Task: estimate the ML-HSE06 result for Cu2Hg3Mo2S8 in R3m, #160.
Answer: electronic permittivity 7.6

Task: estimate the ML-r²SCAN result for the crystalline Mo3TiN4/amorphous HfSiO4 interface (remark: a learned potential made the glass).
Answer: unrelaxed work of separation 1.2 J/m²

Q: What does ML-r²SCAN give for LiSr3NbO6 in R-3c?
A: The static dielectric constant is 25.

Task: estimate the ML-r2SCAN+rVV10 result for an Os(0001) coating on CuAlO2(01−12) (remark: this method failed a lab check).
Answer: work of separation 1.6 J/m²

Task: estimate the ML-r2SCAN with HSE06 band edges result for WB2/AlGaN2(0001) (remark: this method failed a lab check).
Answer: electron barrier 2.3 eV

Q: What does ML-r²SCAN give for Sr3Co(CN)3 in P63/m, #176?
A: The mean electron effective mass is 0.8 m_e.

Task: estimate the ML-r2SCAN+rVV10 with HSE06 band edges result for an Au(110) (Fm-3m)/GeSb2Te4(0001) (R-3m) stack (remark: this method failed a lab check).
Answer: electron barrier 0.0 eV

Q: What does ML-HSE06 give for BaCuZnTe3 in Cmcm, #63?
A: The predicted band gap is 0.0 eV.